formula  symmetry  system  functional  formation enthalpy [eV]
tetragonal Ba5Ca4  No. 139  neutral vacant Ca site, Ca-rich  ML-r2SCAN meta-GGA  0.65